Ti40Tl7Bi [P63cm]
functional: ML-r2SCAN meta-GGA
best-axis ρλ: 30.4 ×10⁻¹⁶ Ω m²

La2Cu4CdGe3 [P-4m2]
functional: ML-r2SCAN meta-GGA
best-axis ρλ: 14.9 ×10⁻¹⁶ Ω m²

C5 Cr8 Cu2 Ga2 Pd2 [P-1, no. 2]
functional: ML-r2SCAN meta-GGA
best-axis ρλ: 23.4 ×10⁻¹⁶ Ω m²

Au4 Cu3 Mn1 [Pmma, no. 51]
functional: ML-r2SCAN meta-GGA
best-axis ρλ: 10.8 ×10⁻¹⁶ Ω m²

Au1 Ba2 Ga4 Pt3 [P-4m2, no. 115]
functional: ML-r2SCAN meta-GGA
best-axis ρλ: 12.2 ×10⁻¹⁶ Ω m²

Co1 Fe2 Mn1 [P4/mmm, no. 123]
functional: ML-r2SCAN meta-GGA
best-axis ρλ: 10.7 ×10⁻¹⁶ Ω m²

N2 Sc4 Se1 [R-3m, no. 166]
functional: ML-r2SCAN+rVV10
best-axis ρλ: 18.4 ×10⁻¹⁶ Ω m²

As1 Ba1 N1 Ni2 [Cmcm, no. 63]
functional: ML-r2SCAN meta-GGA
best-axis ρλ: 15.4 ×10⁻¹⁶ Ω m²